Machine-learning estimates, not calculations

Within ML-predicted HSE, an Ag_Hf-Mg_Hf pair in monoclinic HfO₂ (remark: shallow levels aren't counted) is found to have a (0/−1) acceptor level above the valence band of 0.84 eV.
A Hf_Si-Re_Si pair in α-quartz O₂Si (P3₂21) was studied in estimated HSE (remark: shallow levels aren't counted), where its (0/−1) acceptor level above the valence band equals 5.95 eV.
Within ML-estimated HSE, Li on Ga's site next to interstitial Ga in wurtzite GaN (P63mc) is found to have an E_bind for EF = Ev + Eg/2 (positive means attraction) of 5.58 eV.
A Mn_Zr-Sr_Hf pair in ordered Hf₀.₅Zr₀.₅O₂ (Pc) (long-range-ordered alloy) was studied in surrogate HSE (remark: shallow levels aren't counted), where its (−4/−5) transition level below the conduction band equals 0.64 eV.